Estimates, from a fitted model

# ML-estimated thermal conductivity [W/(m K)]; ML-estimated Debye temperature [K]; ML-estimated energy of formation [eV/atom]; ML-estimated Young's modulus E [GPa]; ML-estimated shear modulus [gigapascals]
Sc1.22Yb0.78Si2O7 5.1 578 -3.52 202 71
MnCuS2 5.6 267 -0.63 51 19
AlWNi2 17.5 301 -0.27 186 70
Hf2CuP3 12.0 361 -1.06 177 71
Na5Lu2Te4AsS4 0.77 194 -1.22 34.5 14
hexagonal Al0.2B0.8O (P63mc) 26.3 724 -2.38 154 61
Rb2AgBr3 0.53 136 -1.53 19.0 7.2
Sb0.788Bi0.197S2 1.06 209 -0.26 42.0 18
Ni5Pt3 91 340 -0.09 222 80
Na2CaSnS4 1.60 274 -1.35 41.6 17
Sc0.1Ga0.9N 19.6 599 -0.83 241 100
Mg2Ge0.08Si0.92 4.94 569 -0.23 107 48
AgGa5S8 1.92 287 -0.85 61 23
CsAg7Te4 0.187 137 -0.29 31.8 12
Na3PO4 (tribasic sodium phosphate) 2.47 481 -2.51 71 29
Sr1.68La0.32RhO4 1.49 377 -2.37 129 49
Zn0.73Mg0.27Se 4.75 267 -1.03 65 24
SrZr0.02Hf0.98O3 4.70 481 -3.71 233 100
Sr(HO)2 8.1 337 -2.01 48.4 20
RbTbO2 3.23 350 -2.99 129 51
Cd2Ga2Se5 1.79 199 -0.71 48.5 18
SnCl4 (tin(IV) chloride) 1.25 135 -1.07 11.8 4.6
Sr2Pt12As7 (P-6) 7.4 203 -0.56 113 41
K3Ga3P4 3.84 297 -0.59 52 21